1. Mn2Zn2Cr5Cu3SbO17 in Cm: ML-r2SCAN+rVV10 compression modulus 179 GPa
2. Au$_{2}$Hf$_{2}$O$_{5}$ in I-4m2: ML-r2SCAN meta-GGA compression modulus 152 GPa